ML estimates for known or invented materials (not simulated directly)

Within ML-r²SCAN+rVV10 with HSE06 band edges, R-3m Bi2Se3(0001) on Fd-3m C(100) is found to have a conduction band offset ΔEc (positive if lower in C) of -4.26 eV. Fm-3m CaF2(110) on Fm-3m SnTe(100) was studied in ML-r²SCAN+rVV10 with HSE06 band edges, where its conduction band offset ΔEc (positive if lower in SnTe) equals 3.68 eV. P63mc MgTe(11-20) on Cmc21 Sr2Nb2O7(010) was studied in ML-r²SCAN+rVV10 with HSE06 band edges, where its conduction band offset ΔEc (positive if lower in Sr2Nb2O7) equals 1.93 eV. Within ML-r²SCAN+rVV10 with HSE06 band edges, P63/mmc BN(0001) on R-3m RbYS2(11-20), fit 2 is found to have a conduction band offset ΔEc (positive if lower in RbYS2) of 0.83 eV. Within ML-r²SCAN+rVV10 with HSE06 band edges, Fd-3m Ge(110) on R-3 Y6WO12(01-12) is found to have a conduction band offset ΔEc (positive if lower in Y6WO12) of -0.31 eV. P42/mnm SnO2(100) on P4/nmm AgLaOS(001) was studied in ML-r²SCAN+rVV10 with HSE06 band edges, where its conduction band offset ΔEc (positive if lower in AgLaOS) equals -2.53 eV. Within ML-r²SCAN+rVV10 with HSE06 band edges, P-3m1 CaZn2P2(0001) on I4/mmm Pr2O2Te(101) (remark: 4f levels left out) is found to have a conduction band offset ΔEc (positive if lower in Pr2O2Te) of -0.39 eV. Ibam SiS2(010) on P-43m Cu3NbSe4(110), fit 2 was studied in ML-r²SCAN+rVV10 with HSE06 band edges, where its conduction band offset ΔEc (positive if lower in Cu3NbSe4) equals -0.33 eV. Within ML-r²SCAN+rVV10 with HSE06 band edges, Fm-3m SrCl2(111) on P63/mmc WSe2(0001) is found to have a conduction band offset ΔEc (positive if lower in WSe2) of 2.35 eV. P63mc CdBr2(0001) [4H polytype] on Ia-3 In2O3(100) was studied in ML-r²SCAN+rVV10 with HSE06 band edges, where its conduction band offset ΔEc (positive if lower in In2O3) equals 0.50 eV. Within ML-r²SCAN+rVV10 with HSE06 band edges, P4/mbm RbAlF4(001) on C2/c Al2Ge2O7(11-1) is found to have a conduction band offset ΔEc (positive if lower in Al2Ge2O7) of 4.46 eV. Pnma Sb2S3(100) on P-3m1 ZrSe2(0001) was studied in ML-r²SCAN+rVV10 with HSE06 band edges, where its conduction band offset ΔEc (positive if lower in ZrSe2) equals 0.93 eV.